Predictions of a model fitted to DFT for real and hypothetical materials

Formula & Space group & Functional & Remark & r2SCAN-calculated gap including spin-orbit effects [eV] \\
\hline
AmTe$_2$O$_5$Br & #139 & ML-r2SCAN + SOC & - & 0.47 \\
RbYCuCl5 & C2/c & ML-r2SCAN + SOC & - & 2.52 \\
RbNaLiBr3 & I-43m & ML-r2SCAN + SOC & - & 4.85 \\
K$_2$U$_3$O$_8$(SeO$_3$)$_2$ & #2 & ML-r2SCAN + SOC & - & 1.91 \\
Li$_2$In$_2$PbS$_6$ (lithium indium lead sulfide) & #2 & ML-r2SCAN + SOC & - & 1.31 \\
Sr$_2$Mg$_2$As$_2$Se & #166 & ML-r2SCAN + SOC & - & 1.77 \\
Ba$_3$Sr$_4$O$_7$ (barium strontium oxide) & #71 & ML-r2SCAN + SOC & - & 2.82 \\
Na₈CeGe₆O₁₈ & R3̄m & ML-r2SCAN + SOC & - & 2.44 \\
SrTa$_3$Ga$_2$H$_3$CN$_6$ & #15 & ML-r2SCAN + SOC & - & 1.53 \\
Ag$_2$Ga$_2$Te$_3$Se & #5 & ML-r2SCAN + SOC & - & 0.68 \\
Y2AgCuS2F2 & P1 & ML-r2SCAN + SOC & - & 1.60 \\
Sr$_3$Ta$_{10}$Zn$_2$O$_{30}$ (strontium tantalum zinc oxide) & #15 & ML-r2SCAN + SOC & - & 3.41 \\
KCoN4S4 & C2/c & ML-r2SCAN + SOC & - & 1.42 \\
YZrSbO$_6$ & #163 & ML-r2SCAN + SOC & - & 4.30 \\
SbF5 & Cc & ML-r2SCAN + SOC & - & 4.78 \\
Li$_2$Ba$_2$CeS$_5$ (lithium barium cerium sulfide) & #12 & ML-r2SCAN + SOC & - & 1.11 \\
CsFeTe$_2$ (cesium iron telluride) & #119 & ML-r2SCAN + SOC & - & 0.54 \\
Ca$_2$AgAsSe$_4$ & #10 & ML-r2SCAN + SOC & - & 0.60 \\
C$_{32}$H$_{20}$N$_4$ & #2 & ML-r2SCAN + SOC & - & 2.13 \\
C$_{38}$H$_8$F$_{20}$Hg$_2$N$_2$O$_8$ & #2 & ML-r2SCAN + SOC & - & 2.26 \\
SrBe$_3$Br$_8$ (strontium beryllium bromide) & #166 & ML-r2SCAN + SOC & - & 5.01 \\
Y$_3$Sc$_5$O$_{12}$ (yttrium scandium oxide) & #217 & ML-r2SCAN + SOC & - & 4.31 \\
Cs2Ag2GeS4 & C222 & ML-r2SCAN + SOC & - & 2.04 \\
K3YSc2Se6 & C2/m & ML-r2SCAN + SOC & - & 1.80 \\
Ta2Zn2Fe2TcRu & F-43m & ML-r2SCAN + SOC & - & 0.16 \\
Zr$_2$Ir$_2$AlSb (zirconium iridium aluminum antimonide) & #122 & ML-r2SCAN + SOC & - & 1.05 \\
Ac2Sm6NpSeO14 & I4/mmm & ML-r2SCAN + SOC & 4f levels left out & 1.23 \\
InNO$_4$ & #20 & ML-r2SCAN + SOC & - & 3.29 \\
RbAlTe$_2$ (rubidium aluminum telluride) & #15 & ML-r2SCAN + SOC & - & 2.43 \\
KH$_4$Cl$_5$ & #88 & ML-r2SCAN + SOC & - & 6.35 \\
LiAlSiO4 & Pm & ML-r2SCAN + SOC & - & 5.73 \\
CaYBiSe4 & P2/m & ML-r2SCAN + SOC & - & 1.18 \\